Estimates for ideal, clean interfaces

ML-predicted r²SCAN+rVV10 run on Pm-3m Mg3NF3(100) on P42/nmc ZrO2(001) finished: interface separation energy = 1.11 J/m²
ML-predicted r²SCAN+rVV10 run on Bi2O2Se(103)/ZnGa2O4(110) interface finished: interface separation energy = 1.18 J/m²
ML-predicted r²SCAN+rVV10 run on LaPt2(110)/Nb(110) interface finished: interface separation energy = 3.61 J/m²
ML-predicted r²SCAN+rVV10 run on Fm-3m PrH2(111) on I4/mmm ZrH2(101) finished: interface separation energy = 1.41 J/m²
ML-predicted r²SCAN+rVV10 run on P213 RhSi(100) on P63/mmc Tm(0001) finished: interface separation energy = 3.76 J/m²
ML-predicted r²SCAN+rVV10 run on tetragonal YSi2(001)/LaSF(101) interface (remark: this method failed a lab check: work of separation) finished: interface separation energy = 1 J/m²
ML-predicted r²SCAN+rVV10 run on Ca(001) on HfC(001) (rock salt structure) (remark: this method has passed no lab check, and failed one on pairs that react) finished: work of interfacial separation per unit area = 1.58 J/m²
ML-predicted r²SCAN+rVV10 run on TiAl(001)/Ir3Si(001) interface finished: interface separation energy = 6.48 J/m²
ML-predicted r²SCAN+rVV10 run on I4/m Hf5Te4(100) on P4/nmm BiOF(001) (remark: this method failed a lab check: work of separation) finished: interface separation energy = 0.66 J/m²
ML-predicted r²SCAN+rVV10 run on Zr9S2(101)/Zr3AlN(021) interface finished: interface separation energy = 3.45 J/m²
ML-predicted r²SCAN+rVV10 run on Ir3Si4(100)/Zr(0001) interface finished: interface separation energy = 4.24 J/m²
ML-predicted r²SCAN+rVV10 run on P4/mmm NbIr(110) on P21/m Bi2In4S9(100) (remark: this method failed a lab check: work of separation) finished: interface separation energy = 2.03 J/m²
ML-predicted r²SCAN+rVV10 run on P4/nmm HfSiS(001) on Pnma GeS(001) (remark: this method failed a lab check: work of separation) finished: interface separation energy = 0.47 J/m²
ML-predicted r²SCAN+rVV10 run on Sr3V2O8(01-12)/BeAl2O4(100) interface finished: interface separation energy = 1.91 J/m²
ML-predicted r²SCAN+rVV10 run on Fm-3m YSb(100) on Im-3m Na(100) finished: interface separation energy = 0.65 J/m²
ML-predicted r²SCAN+rVV10 run on WN(0001)/HgPo(110) interface finished: interface separation energy = 2.49 J/m²